Estimates from a network trained on simulations for real and hypothetical materials.

Within ML-DFT (r2SCAN), Ra2GdAg5S6 (space group #12) is found to have an electron Frohlich coupling of 1.52.

Rb6HfSiO6F2 (space group #167) was studied in ML-DFT (r2SCAN), where its electron Frohlich coupling equals 4.0.

Ca3Ga3SbGe2O14 (space group P321) was studied in ML-DFT (r2SCAN), where its electron Frohlich coupling equals 3.07.

Within ML-r2SCAN+rVV10 and r2SCAN, HgAl2Te4 (space group I-4) is found to have an electron Frohlich coupling of 0.46.